Calculated results with some random noise added

1. quartz (SiO2) [P3221], C_O-Sn_Si complex: approximate HSE06 binding energy of the complex formed via C_O(0) + Sn_Si(0) → C_O–Sn_Si(0) 1.02 eV
2. polar orthorhombic HfO2 [Pca21], O vacancy beside Sr in place of one Hf atom: approximate HSE06 complex binding energy for total charge -2 0.33 eV